Compound & Symmetry & Functional & Average electron effective mass [m_e] \\
\hline
BaTi2Ga2O8 & C2/c & ML-r2SCAN & 7.2 \\
Hf6ZrSnO16 & P31m & ML-r2SCAN & 1.48 \\
rubidium lithium niobium chloride RbLiNbCl₆ & No. 163 & ML-r²SCAN+rVV10 & 12.7 \\
zinc platinum sulfide ZnPt₃S₄ & No. 218 & ML-r²SCAN+rVV10 & 0.66 \\